# Properties predicted by machine learning for known or invented materials

Calculations on the Ca4SbCl5(011) surface in Immm, #71 with ML-r2SCAN yield a valence band maximum below the vacuum level of 4.46 eV. Calculations on non-crystalline Al2O3-SiO2-Ta2O5 (molar ratio 45.9:49.6:4.5) with an ML model of a learned potential yield a mass per unit volume of 3.00 g/cm3.